Estimates from a network trained on simulations for possibly hypothetical materials:

Calculations on the InGaAs (In fraction 0.8125)–AlAs heterointerface, coherently strained to (110)-oriented MgS with ML-HSE06+SOC (remark: this method failed a lab check) yield a VBO (In0.8125Ga0.1875As relative to AlAs) of 0.88 eV. With ML-HSE06+SOC, we obtain for the Cd0.0625Mg0.9375Se0.6875Te0.3125–AlAsSb (Sb fraction 0.625) heterointerface, coherently strained to (001)-oriented InP (remark: this method failed a lab check) a VBO (Cd0.0625Mg0.9375Se0.6875Te0.3125 relative to AlAs0.375Sb0.625) of -1.32 eV.